Estimates for ideal, clean interfaces

| Compound | Functional | Remark | Work of separation [J/m²] |
|---|---|---|---|
| Fm-3m Co(100) on I-42m Cu2CdGeTe4(001) | ML-r2SCAN+rVV10 | this method failed a lab check: work of separation | 2.15 |
| rock-salt GdSb (100) covered by trigonal Ta2C (0001) | ML-r2SCAN+rVV10 | - | 2.87 |